Surrogate-model predictions

HfSiO4 in I41/amd, Re on Si's site next to Ta on Si's site by ML-HSE06 => binding energy of the complex formed via Re_Si(-1) + Ta_Si(0) → Re_Si–Ta_Si(-1) 1.06 eV
monoclinic ZrO2, Ga_O-La_Zr complex by ML-predicted HSE06 (remark: shallow levels aren't counted) => ε(-1/-2) − E_V 3.52 eV
monoclinic HfO2, first-neighbour pair formed by a single As atom replacing Hf and the Sr-on-Hf substitution by surrogate HSE06 (remark: shallow levels aren't counted) => -3/-5 ionization level above the VBM 5.3 eV
diamond cubic Si in Fd-3m, Cl_i interstitial next to interstitial Mn by ML-predicted HSE06 (remark: shallow levels aren't counted) => ε(+2/+1) − E_V 0.51 eV
bixbyite In2O3, K_In substitution next to a Mn_In substitution by estimated HSE06 (remark: shallow levels aren't counted) => transition level above valence band (0/-1) 1.29 eV
4H-SiC in P63mc, nitrogen replacing a carbon atom paired with zinc in place of one silicon atom by ML-HSE06 => E_B (neutral) 3.99 eV
TaC in Fm-3m, P_C with a neighbouring V_C, rock-salt by surrogate r2SCAN => migration energy 3.73 eV
rutile TiO2, complex of Mg on the Ti sublattice and Si on the O sublattice at nearest-neighbour separation by surrogate HSE06 => charge-conserving binding energy for Mg_Ti(-2) + Si_O(+6) → Mg_Ti–Si_O(+4) 1.23 eV